{"compound": "La6ScAg5", "space_group": "No. 65", "method": "ML-r²SCAN", "plasma frequency [eV]": 2.94}
{"compound": "Er2S3", "space_group": "No. 11", "system": "temperature: 300", "method": "ML-r²SCAN+rVV10", "mean lattice thermal conductivity with one isotope of each element at 300 K by the Boltzmann equation in r2SCAN [W/(m K)]": 3.5}
{"compound": "K3Y2Hf2MnAgS10", "space_group": "No. 15", "method": "ML-r²SCAN", "hole mass [m_e]": 3.16}
{"compound": "YRh on c-BN(001)", "method": "ML-r²SCAN with HSE06 band edges", "remark": "this method failed a lab check", "electron barrier [eV]": 3.51}
{"compound": "CaHfVAg4P3", "space_group": "P4mm", "system": "Hf and V on each other's sites, charge: 0", "method": "ML-r²SCAN", "energy to exchange two nearby atoms [eV]": 0.50}
{"compound": "amorphous B0.73Ca0.27O1.365", "method": "ML-r²SCAN+rVV10", "remark": "a learned potential made the glass", "density [g/cm³]": 2.47}
{"compound": "Cs2Ru(BrO)Cl5·2H2O", "space_group": "No. 14", "system": "vacancy-mediated Cs self-diffusion, ion charge: 1, path: the easiest", "method": "ML-r²SCAN on a learned potential's paths", "migration barrier [eV]": 0.47}
{"compound": "CaMnNbInO6", "space_group": "No. 1", "system": "(-131) face", "method": "an ML model of the study of adsorption in HSE06 (starting from r²SCAN's structures)", "adsorption energy of OH by HSE06 [eV]": -0.17}
{"compound": "Rb4VO4(OH)", "space_group": "No. 62", "method": "ML-r²SCAN", "shear modulus [GPa]": 14.0}
{"compound": "amorphous Si85Y10Ta5 oxynitride with 20% N", "method": "ML-HSE", "remark": "a learned potential made the glass", "estimated gap with tail states [eV]": 4.36}
{"compound": "Tb2Th2O7", "space_group": "Fd-3m", "method": "ML-r²SCAN, quasi-harmonic to first order", "mean linear thermal expansion at 300 K by r2SCAN [10⁻⁶/K]": 10.3}
{"compound": "La3RhSb", "space_group": "No. 62", "method": "ML-r²SCAN+rVV10", "plasma frequency [eV]": 1.67}